Approximate values: calculated results with some random noise added.

The approximate DFT-r2SCAN prediction for the dopant energy at the interface relative to that in bulk GaAs of selenium occupying the arsenic site at the boundary between the In0.25Ga0.75As layer and the underlying GaAs(001) (areal density 1.56 × 10¹⁴ cm⁻²) is -0.1 eV.
This section concerns interstitial Pd diffusion in ordered zinc-blende InGaAs2 (neutral), whose migration barrier within the (0 0 1) plane in approximate DFT-r2SCAN is about 0.20 eV.
Checked the approximate DFT-HSE06 charge-state transition level (+2/+1) under the CBM for the complex formed by substitutional P and substitutional As in diamond-cubic Ge and got about 0.26 eV.
Approximate r2SCAN+rVV10 with HSE06 band edges conduction band offset of the film with respect to the substrate for P42/nmc HfO2(100) on R-3 MgPdF6(01-12): 4.60 eV.
With the approximate HSE06 + SOC functional, the conduction band offset of the second layer with respect to the first layer for GaAs0.9375P0.0625/GaAs0.625P0.375 on GaAs(110) works out to -0.2 eV.
Method: approximate PBE0; property: charge-state transition level (−1/−3) referenced to the VBM; structure: P on Si's site next to a vacancy of O in alpha-quartz SiO2 (P3221) (remark: P_Si–v_O(-3) is lower with its parts further apart; P_Si–v_O(-3) may not be converged; at or just beyond a band edge in HSE06); value: about 8.24 eV.
Our approximate DFT-HSE06 estimate of the charge-state transition level (0/−1) under the CBM for the complex formed by an O dopant on an As site and a Mg dopant on a Ga site in ZB GaAs is 0.44 eV.
Within approximate r2SCAN+rVV10 with HSE06 band edges, the valence band offset of the bottom layer with respect to the top layer for In2Se3-tet on PtS2 (remark: this method failed a lab check: barrier for holes) comes to -1.53 eV.
Approximate r2SCAN (Ansatz, unrelaxed, k points: 2) E_seg relative to the bulk for the Ga-doped a-Ti0.33(Si,Ge)0.67/Si0.5Ge0.5 contact (sample 3, dopant on Ge site 6 of the film, next to 3 Ti, 1 Ge and 2 Si): about -0.6 eV.
If you need the valence band offset of the first layer with respect to the second layer for Hg0.3125Cd0.6875S/Cd0.25Mg0.75S0.4375Se0.5625 on InP(001), approximate HSE06 + SOC gives about 0.5 eV.
